| compound | space group | method | result |
|---|---|---|---|
| orthorhombic Nb3O | Cmme, No. 67 | ML-r2SCAN+rVV10 | λ × ρ_0 12.5 ×10⁻¹⁶ Ω m² |
| cubic InCd3 | Fm-3m, No. 225 | ML-r2SCAN | 12 component of the elastic stiffness tensor in Voigt notation 51 GPa |
| monoclinic barium indium niobate (Ba2InNbO6) | C2/m, No. 12 | ML-r2SCANh | crystal density 6.74 g/cm³ |
| Sr3Ag2Au2 | C2/m | ML-r2SCAN | absorption cross section per unit volume of a small sphere in water from 700 to 1350 nm 7.60 μm²/μm³ |